Estimates for ideal, clean interfaces

ML-estimated r²SCAN+rVV10 predicts that Fm-3m BaS(100) on P4/nmm BaHI(001) has a work of separation (WoS) of 0.3 J/m2.
ML-estimated r²SCAN+rVV10 predicts that P63/mmc WB2(0001) on Pnma TiSi(110) has a work of separation (WoS) of 4.3 J/m2.
ML-estimated r²SCAN+rVV10 predicts that P63/mmc Co(0001) on Fm-3m HoS(100) has a work of separation (WoS) of 2 J/m2.
ML-estimated r²SCAN+rVV10 gives a ScRh3 (111)/ytterbium (111) junction a work of separation (WoS) of 3 J/m2.